Estimates for ideal, clean interfaces

- zirconium nitride (001)–AgMg (110) interface: ML-r²SCAN+rVV10 (remark: this method has passed no lab check, and failed one on pairs that react) ideal work of separation (W_sep) 1.55 J m⁻²
- film of aluminum (100) on zinc metatitanate (0001): ML-r²SCAN+rVV10 (remark: this method failed a lab check: work of separation) separation work 1.14 J m⁻²